Estimates for ideal, clean interfaces

| crystal | functional | remark | work of separation [J/m²] |
|---|---|---|---|
| Ta4N5 (001)/NbTe4 (100) interface | ML-estimated r²SCAN+rVV10 | - | 1.2 |
| Pm-3m Sc3InN(100) on I41md NbP(101) | ML-estimated r²SCAN+rVV10 | - | 3.2 |
| BiOF (001)/InF3 (0001) interface | ML-estimated r²SCAN+rVV10 | - | 0.5 |
| LaCuO3 (01-12)/ScGe (010) interface | ML-estimated r²SCAN+rVV10 | - | 6.1 |
| Im-3m Nb(100) on Im-3m W(110) | ML-estimated r²SCAN+rVV10 | - | 4.9 |
| Pm-3m CoAl(110) on Pnma ZrPtGe(001) | ML-estimated r²SCAN+rVV10 | - | 3.5 |
| TmMg (100)/Ti5Si3 (0001) interface | ML-estimated r²SCAN+rVV10 | - | 2.9 |
| Si2N2O (010) covered by Mg (0001) | ML-estimated r²SCAN+rVV10 | this method failed its lab check | 1.7 |
| Li2PdO2 (011)/InGaN2 (010) [wurtzite (10-10)] interface | ML-estimated r²SCAN+rVV10 | - | 1.1 |
| Cmcm CaTi2O4(021) on R-3m NaInS2(10-11) | ML-estimated r²SCAN+rVV10 | this method failed a lab check: work of separation | 2.1 |
| LaS (100)/B13C2 (01-15) interface | ML-estimated r²SCAN+rVV10 | - | 2.9 |
| Na (111)/ZrSe2 (0001) interface | ML-estimated r²SCAN+rVV10 | this method failed a lab check: work of separation | 1.1 |
| rhombohedral CuAlO2 (01-12)/Co3O4 (100) interface | ML-estimated r²SCAN+rVV10 | - | 1.8 |
| TaN (10-11) (P-6m2)/Si (111) interface | ML-estimated r²SCAN+rVV10 | this method failed a lab check: work of separation | 3.3 |
| PtTe2 (0001)/Ga2Te5 (100) interface | ML-estimated r²SCAN+rVV10 | this method failed a lab check: work of separation | 0.3 |
| ScAs (100)/HfRu (110) interface | ML-estimated r²SCAN+rVV10 | - | 2.4 |
| V3B4 (110)/BeO2H2 (001) interface | ML-estimated r²SCAN+rVV10 | this method failed a lab check: work of separation | 0.7 |
| Al4C3 (0001)/CaF2 (111) interface | ML-estimated r²SCAN+rVV10 | - | 0.4 |
| P4/mmm Sr2Nb5O9(001) on Im-3m Ta(110) | ML-estimated r²SCAN+rVV10 | - | 2.4 |
| BaPdS2 (010)/YOF (0001) interface | ML-estimated r²SCAN+rVV10 | - | 0.4 |
| Ti3AlN (110)/OsP2 (101) interface | ML-estimated r²SCAN+rVV10 | this method failed a lab check: work of separation | 4.8 |
| ScGe (111)/DyH2 (110) interface | ML-estimated r²SCAN+rVV10 | - | 1.4 |
| NbTe4 (111)/SnS2 (0001) interface | ML-estimated r²SCAN+rVV10 | this method failed a lab check: work of separation | 0.2 |
| Ni3B (010)/MgBe2N2 (0001) interface | ML-estimated r²SCAN+rVV10 | this method failed a lab check: work of separation | 2.3 |